Predictions of a model fitted to DFT for materials that may not exist (not simulated directly):

When a vacancy on the arsenic sublattice in TlAgZn2As2S6 (I222, no. 23) (at the chemical potential limit most favorable to the defect) is calculated with ML-r2SCAN+rVV10 with HSE06 band edges (remark: further charges may be stable), the formation energy with Fermi level in mid gap is 1.49 eV. We ran ML-HSE06 + SOC on the Cd0.1875Mg0.8125S0.5Te0.5/Ga0.625Al0.375Sb heterojunction, coherently strained to (110)-oriented AlSb (remark: this method failed a lab check) and found that its hole barrier from the first layer into the second is -1.55 eV. When the (001) Nd3MoV2B12 surface (C2/m, no. 12) is calculated with ML-r²SCAN, the work function is 2.86 eV. When Li on Sr's site in SrSeO3 (P21/m) is calculated with ML-r2SCAN with HSE06 band edges (remark: further charges may be stable), the transition level above valence band (0/-1) is 1.22 eV.